This document contains no calculations or measurements, only machine-learned estimates of what each named method would give. Some random noise has been added.

Density functional theory with surrogate HSE06 puts the complex binding energy (sum of the two neutral formation energies minus that of the neutral pair) for Se at a site normally held by O immediately neighbouring substitutional C on the Si site in hafnon, HfSiO4 at 1.8 eV.
The entry for substitutional B on the Si site placed at the ZrSi2-on-Si(110) interface (remark: an idealized interface) records the surrogate r2SCAN segregation energy (final minus initial energy as the dopant leaves the semiconductor interior for the best interface site) as about -1.47 eV.
Estimated pairwise binding energy for the Ru interstitial and the Pd interstitial side by side in silicon (remark: all defects neutral) (surrogate HSE06): 1.09 eV.
Within the surrogate r2SCAN approximation, the interface segregation energy (referenced to the dopant inside the semiconductor, negative if the best interface site attracts it) for the Au_i defect at the junction of ZrOs and Si(001) (remark: an idealized interface) takes the value -2.26 eV.
When a complex of interstitial vanadium and an extra Al atom between lattice sites at nearest-neighbour separation in wurtzite ZnO (remark: all defects neutral) is treated with surrogate HSE06, the defect-defect binding energy is about -0.36 eV.
Checked the surrogate HSE06 pair dissociation energy (energy needed to split the neutral pair into isolated neutral defects) for Se on the Si sublattice directly beside Zn substituting for Ge in SiGe, ordered as zinc blende (the real alloy is random) and got 2.5 eV.
System: a layer of Ir(001) on a substrate of ZrO2-ended BaZrO3(001) (cubic perovskite structure) with N at a dose of 5.7e14 cm^-2 sandwiched between them (remark: this method failed a lab check: a work of adhesion's change between two substrates); functional: surrogate r2SCAN+rVV10; film-substrate work of separation (including relaxation, with the impurity remaining on the surface where it is more stable): 1.20 J/m2.
If surrogate r2SCAN is used for Au(001) deposited over Mg at 0.41 monolayer coverage on TaN-ended Ta2N(10-11) (ε-Fe2N structure) (remark: not checked against measurements), the resulting film-substrate work of separation (including relaxation, with the impurity remaining on the surface where it is more stable) is 2.0 J/m2.
The table lists the surrogate HSE06 incremental interstitial binding energy for a vacancy with four Te on neighbouring lattice sites in Ge (Fd-3m) after capturing the Hf interstitial (remark: all defects neutral) as 1.1 eV.
If you need the interstitial trapping energy for the Ru interstitial trapped by a dopant-vacancy complex of composition Zn3V in germanium (remark: all defects neutral), surrogate HSE06 gives about 2.0 eV.
The entry for the Nb(110)/anti-CdI2-type Ta2C(0001) interface with 8.4 atoms/nm² of Cl (remark: this method has passed no lab check, and failed one on pairs that react) records the surrogate r2SCAN+rVV10 relaxed separation work as 0.9 J/m².
